Machine-learning estimates, not calculations

When a complex of Mo at a Hf site and substitutional Ta on the Hf sublattice in monoclinic HfO2 is calculated with ML-HSE06, the binding energy (positive if they attract) (Mo_Hf(+2) + Ta_Hf(+1) → Mo_Hf–Ta_Hf(+3)) is -0.33 eV.

When interstitial Ni paired with an O_i interstitial in 4H-SiC (P63mc) is calculated with ML-predicted HSE06, the pair binding energy (Ni_i(+1) + O_i(+1) → Ni_i–O_i(+2)) is 0.91 eV.

We ran ML-estimated r2SCAN on Ga interstitial, q = +3 in Si (diamond-cubic) and found that its diffusion barrier is 0.95 eV.